Estimates, from a fitted model

Columns: ML-estimated second-order elastic constant C12 [gigapascals]; ML-estimated energy of formation [eV atom⁻¹]; ML-estimated modulus of compression [GPa]; ML-estimated linear thermal expansivity [10⁻⁶/K]; ML-estimated Debye temperature [K]
Cr₃Pd = 120 0.03 190 11.2 397
Y2SeO2 = 78 -3.57 114 10.1 415
Sm₀.₀₈Yb₀.₉₂Al₃ = 20 -0.35 80 15.8 390
Sb₇S₃ = 27 -0.16 39.9 15.8 210
MoC₂ (P6₄22) = 160 -0.06 339 6.0 868
Nd3TaGeO9 = 90 -3.32 145 8.2 418
SnIr₂ = 190 -0.13 238 9.3 248
Nd0.99Pr0.01Te = 14 -1.78 59 13.0 179
Ta₂Ti₂Be₃Sn = 90 -0.25 143 8.8 403
Cu0.99Au0.01 = 120 -0.01 141 16.4 339
Cr₀.₇₈Fe₀.₂₂ = 100 0.09 201 10.2 554
AlNi₀.₄₄Cu₀.₅₆ = 100 -0.42 134 14.6 459
Al₀.₇₂Mn₀.₀₈Co₆.₃₂W₀.₈₈ = 170 -0.09 209 11.0 458
Eu₄Rh = 16 -0.32 20.4 25.4 125
Rb₀.₉Na₀.₁O₁.₈₇ = 21 -0.98 21.7 34.4 188
Hf₀.₂₉Y₀.₇₁O₁.₉₀₉ = 110 -3.85 160 8.8 480
VCoF₇ = 7.0 -2.60 17.4 23.2 309
Fe₂.₉₂₅Ca₀.₀₈₁Mg₀.₀₆₉Al₀.₉₅Ga₀.₉₅Si₃O₁₂ = 110 -2.60 166 5.8 644
Zr₀.₇Sn₀.₃F₄ = 22 -3.57 52 12.6 381
AlBiF₆ = 6.9 -3.09 20.1 24.3 299
AuBrO = 38 -0.10 38.5 17.1 157
Rb₂AgDyCl₆ = 17 -2.12 24.6 25.0 173
EuIn₀.₉Sn₂.₁ = 34 -0.54 44.2 18.8 171
Eu2Mg4Si3 = 19 -0.47 51 14.3 361
Mn₀.₉₈Mg₀.₀₁Ca₀.₀₁C₀.₇Si₀.₃O₃ = 90 -2.10 111 11.9 530
BSbS₄ = 6.1 -0.35 18.4 16.0 215
PbCa0.04Nb0.96O3 = 78 -2.27 101 7.3 319
Hf₀.₆₅V₀.₃₅ = 74 -0.04 100 7.6 174
NaSr₂Br₅ = 13 -2.31 22.3 32.6 173
ZnAg3 (Fm-3m) = 100 -0.04 102 20.1 213
V7Co = 140 -0.11 181 9.0 437
PO2 (Fm-3m) = 22 -2.08 27.0 21.3 345